formula  functional  unrelaxed work of adhesion [J/m^2]
Sn(101)–monolayer PtS$_2$ interface  ML-r2SCAN+rVV10  0.48
NiAl(110)–monolayer Bi$_2$Te$_3$ interface  ML-r2SCAN+rVV10  1.00
PtTe–monolayer h-BN interface  ML-r2SCAN+rVV10  0.26
monolayer MoTe2 on Sn(101)  ML-r2SCAN+rVV10  0.40
HfN(100)–monolayer WSi$_2$N$_4$ interface  ML-r2SCAN+rVV10  0.70
Cu(111)–monolayer BiOCl interface  ML-r2SCAN+rVV10  0.41
Bi(01$\bar{1}$2)–monolayer ZrS$_3$ interface  ML-r2SCAN+rVV10  0.33
Zr(0001)–monolayer α-In$_2$Se$_3$ (octahedral In down) interface  ML-r2SCAN+rVV10  6.28
TaC(100)–monolayer ZrS$_3$ interface  ML-r2SCAN+rVV10  0.85
Td-MoTe$_2$–monolayer ZrS$_3$ interface  ML-r2SCAN+rVV10  0.29
monolayer arsenene on IrO2(110)  ML-r2SCAN+rVV10  2.10
Co(0001)–monolayer GeS interface  ML-r2SCAN+rVV10  2.47
ZrTe$_2$–monolayer ZrS$_2$ interface  ML-r2SCAN+rVV10  0.24
monolayer h-BN on PdBi2  ML-r2SCAN+rVV10  0.27
Mg(0001)–monolayer h-BN interface  ML-r2SCAN+rVV10  0.19
Pt$_3$Sn(111)–monolayer ZrSe$_2$ interface  ML-r2SCAN+rVV10  0.99
monolayer SnSe2 on Pt(100)  ML-r2SCAN+rVV10  3.19
Co(10$\bar{1}$0)–monolayer PdS$_2$ interface  ML-r2SCAN+rVV10  2.86
1T-TaS$_2$–monolayer PdSe$_2$ interface  ML-r2SCAN+rVV10  0.29
HfN(100)–monolayer α-In$_2$Se$_3$ (tetrahedral In down) interface  ML-r2SCAN+rVV10  2.12
WSi$_2$(110)–monolayer PtTe$_2$ interface  ML-r2SCAN+rVV10  1.37
monolayer ZrNCl on Pd(100)  ML-r2SCAN+rVV10  0.57
HfTe$_2$–monolayer h-BN interface  ML-r2SCAN+rVV10  0.25
AuIn$_2$(111)–monolayer SnS$_2$ interface  ML-r2SCAN+rVV10  0.64
Ir(100)–monolayer h-BN interface  ML-r2SCAN+rVV10  0.50
TaS$_2$–monolayer PtTe$_2$ interface  ML-r2SCAN+rVV10  0.36
Ag(110)–monolayer Bi$_2$Se$_3$ interface  ML-r2SCAN+rVV10  0.84
monolayer HfSe2 on Sn(101)  ML-r2SCAN+rVV10  0.39
monolayer SnO on graphite  ML-r2SCAN+rVV10  0.22
monolayer GaTe on NiSi2(110)  ML-r2SCAN+rVV10  0.34
monolayer WS2 on Ru(10-11)  ML-r2SCAN+rVV10  1.58
monolayer MoSi2N4 on HfN(100)  ML-r2SCAN+rVV10  0.83